Approximate values: calculated results with some random noise added.

In the case of the sulfur dopant at void site 1, surrounded by 3 Ti and 6 Si atoms, in an amorphous Ti₀.₅₀Si₀.₅₀ contact layer on silicon (wide sample 1), the segregation energy from the bulk from approximate r2SCAN (VASP, unrelaxed) is about 2.2 eV.
Our approximate r2SCAN (VASP, relaxed) estimate of the segregation energy from the bulk for Al replacing Si in the amorphous Ti₀.₅₀(Si,Ge)0.50 contact film on Si₀.₅Ge₀.₅ (site 11, 7 Ti and 3 Si neighbors, wide sample 3) is about -1.12 eV.
Q: What is the approximate r2SCAN (VASP, relaxed) segregation energy from the bulk for a-Ti₀.₅₀Si₀.₅₀/Si contact sample 11 with interstitial C in the film (site 3, neighbors: 1 Ti, 4 Si)? A: about -0.8 eV.
Here the segregation energy from the bulk for substitutional As on Si site 1 (2 Ge and 2 Si neighbors) in layer 4 of the a-Ti₀.₆₂(Si,Ge)0.38/Si₀.₅Ge₀.₅ interface (sample 1) is given by approximate r2SCAN (Ansatz, unrelaxed) as about -0.17 eV.
